Surrogate-model predictions

The Al-on-In substitution immediately neighbouring the Fe_i defect in bixbyite In2O3 was studied in ML-predicted HSE06 (remark: shallow levels aren't counted), where its +3/+2 charge-state transition energy above the VBM equals 0.93 eV.
Within ML-predicted HSE06, Te occupying one Ge site adjacent to substitutional Si on the Ge site in Ge-I is found to have a binding energy of the complex formed via Si_Ge(0) + Te_Ge(+2) → Si_Ge–Te_Ge(+2) of -0.08 eV.
Within surrogate HSE06, a complex of substitutional W on the Al site and Ga substituting for Al at nearest-neighbour separation in wurtzite AlN (remark: shallow levels aren't counted) is found to have a thermodynamic charge transition level (-1/-2) from the valence band of 5.42 eV.
Within ML-HSE06, O on N's site next to Re on Si's site in β-Si3N4 is found to have a charge-conserving binding energy for O_N(-1) + Re_Si(-1) → O_N–Re_Si(-2) of 1.4 eV.
The La_Si-Sc_Hf complex in hafnon, HfSiO4 was studied in ML-estimated HSE06, where its binding energy of the complex formed via La_Si(+1) + Sc_Hf(0) → La_Si–Sc_Hf(+1) equals 1.12 eV.
Al on Sc's site next to Fe on Sc's site in C-type Sc2O3 was studied in ML-predicted HSE06 (remark: shallow levels aren't counted), where its energy of the -2/-3 transition above the valence band top equals 5.63 eV.
Se migration by the interstitial mechanism in ZrO2 (P21/c) (monoclinic, charge -2) was studied in surrogate r2SCAN, where its rate-limiting migration barrier equals 2.07 eV.
Interstitial K diffusion in InP (F-43m) (zinc-blende, charge +1) was studied in ML-r2SCAN, where its kinetic barrier to long-range diffusion equals 1.17 eV.
A nearest-neighbor pair of a Co_i interstitial and a Se_P substitution in zinc-blende GaP (F-43m) was studied in surrogate HSE06, where its binding energy (positive if they attract) (between neutral defects) equals 0.56 eV.
Within estimated r2SCAN, Hf_i carrying total charge +1 in θ-Al2O3 is found to have a migration barrier of 1.42 eV.
Within estimated HSE06, Hf on the Si sublattice next to the Cl-on-Si substitution in diamond cubic Si (remark: shallow levels aren't counted) is found to have a +3/+2 thermodynamic level (from VBM) of 0.18 eV.
Within ML-predicted HSE06, a complex of an O_i interstitial and a Zr atom at an interstitial site in HfZrO4 (Pc) (an ordered alloy) (remark: shallow levels aren't counted) is found to have a transition level above valence band (-3/-4) of 5.33 eV.
N on the O sublattice immediately neighbouring O at an interstitial site in beta-Ga2O3 (C2/m) was studied in ML-HSE06, where its binding energy of the pair in charge state -3 equals -0.59 eV.
An extra F atom between lattice sites and the S_N substitutional defect on neighbouring sites in h-BN (P63/mmc) was studied in ML-estimated HSE06, where its energy released by the reaction S_N(+1) + F_i(-1) → S_N–F_i(0) equals 1.91 eV.
Within estimated HSE06, a complex of a C_i interstitial and interstitial H in fluorite CaF2 (remark: shallow levels aren't counted) is found to have a transition level for +1/0 relative to the VBM of 5.06 eV.
A complex of Ca occupying one Ga site and the Ga_Zn substitutional defect at nearest-neighbour separation in InGaZnO4 (P2/m) (an ordered alloy) was studied in estimated HSE06 (remark: shallow levels aren't counted), where its +1/0 charge-state transition energy above the VBM equals 0.19 eV.
Within estimated r2SCAN, substitutional Fe on the Nb sublattice diffusing with a Nb vacancy in Nb (bcc) is found to have a diffusion barrier of 1.06 eV.
Within ML-HSE06, the nearest-neighbour configuration of an extra Fe atom between lattice sites and a single Sn atom replacing Si in α-quartz SiO2 is found to have a complex binding energy for total charge +1 of 0.32 eV.
The nearest-neighbour pair of Mn at an interstitial site and Nb on the Hf sublattice in monoclinic HfO2 was studied in surrogate HSE06 (remark: shallow levels aren't counted), where its transition level above valence band (-1/-2) equals 4.83 eV.
Within estimated HSE06, F occupying one As site adjacent to a single B vacancy in zinc-blende BAs (remark: shallow levels aren't counted) is found to have a charge transition level (-1/-2) below the conduction band minimum of 0.18 eV.
One Fe atom in place of a host Ti atom paired with substitutional S on the O site at nearest-neighbour distance in tetragonal SrTiO3 was studied in surrogate HSE06, where its binding energy (positive if they attract) (Fermi level at mid-gap) equals 0.18 eV.
Sn occupying one C site adjacent to Te at a site normally held by Si in 3C-SiC was studied in ML-HSE06, where its binding energy with the Fermi level at the conduction band's bottom equals 0.1 eV.
Re migration by the interstitial mechanism in La2O3 (P-3m1) (hexagonal, charge 0) was studied in ML-estimated r2SCAN, where its migration energy equals 1.43 eV.
Within surrogate HSE06, the Ge_Mg substitutional defect directly beside a single N atom replacing O in periclase (MgO) is found to have a stabilization energy of the pair in Ge_Mg(0) + N_O(-1) → Ge_Mg–N_O(-1) of 0.82 eV.
Ta on Mo's site next to interstitial Na in 2H-MoS2 (P63/mmc) was studied in ML-predicted HSE06, where its binding energy evaluated at the conduction band's bottom equals 0.38 eV.
Ge on W's site next to In on W's site in 2H-WSe2 was studied in ML-HSE06 (remark: shallow levels aren't counted), where its 0/-1 level below the conduction band minimum equals 1.21 eV.
The C_N-Lu_Si pair in sinoite (Si2N2O) was studied in ML-predicted HSE06, where its binding energy of the -2 complex equals -1.29 eV.
Within ML-predicted hybrid DFT (HSE06), diffusion of interstitial vanadium in cuprite cuprous oxide (Pn-3m) (q = +2) is found to have a migration barrier of 0.83 eV.
The Ge_Ga-Ti_Ga complex in wurtzite GaN was studied in ML-predicted HSE06 (remark: shallow levels aren't counted), where its thermodynamic charge transition level (+2/+1) from the valence band equals 2.37 eV.
Within surrogate r2SCAN, Au(i), q = +1 in zinc-blende GaSb is found to have a migration barrier of 0.34 eV.
Within surrogate HSE06, Y at a site normally held by Ge as a nearest neighbour of Ti occupying one Ge site in alpha-quartz GeO2 (P3121) is found to have a binding energy of the +1 complex of 0.66 eV.
Within ML-estimated HSE06, the Re_In-Si_Ga pair in In0.5Ga0.5As, with In and Ga in alternate (001) planes (the real alloy is mostly random) is found to have a binding energy (positive if they attract) (Fermi level at the valence band's top) of -0.45 eV.